# Properties predicted by machine learning for materials that may not exist (not calculations)

tetragonal ordered LaGa0.5Al3.5 [P4mm] was studied in ML-DFT-r2SCAN, where its reflectance (650 nm) equals 60.8 %.
Within ML-DFT-r2SCAN, NiTiTeO6 [C2/c] is found to have an estimated band gap with spin-orbit coupling of 2.21 eV.
monoclinic CoNbRhSe4 [Cm] was studied in ML-DFT-r2SCAN, where its elastic constant (C12) equals 39 GPa.
Within ML-r2SCAN+rVV10, trigonal AgSe2Tl [P321] is found to have a Young's modulus of 33.7 GPa.
Within ML-r2SCAN+rVV10 with HSE06 band edges, Cr on W's site in WHfS4 [P-6m2] (remark: further charges may be stable) is found to have a transition level below conduction band (+1/0) of 1.32 eV.
Within ML-r2SCAN+rVV10 with HSE06 band edges, a film of P4_12_12 MgAs4(100) on Pm-3m strontium titanate (110) is found to have a conduction offset (film less substrate) of 0.67 eV.
Cr3In10Pd45Au2 [P4/mmm] was studied in ML-DFT-r2SCAN, where its interband ε2 (1 eV) equals 43.2.
triclinic BrHg2I7Zn2 [P1] was studied in ML-r2SCAN shifted to the HSE06 gap + SOC, where its refractive index at long wavelengths equals 2.19.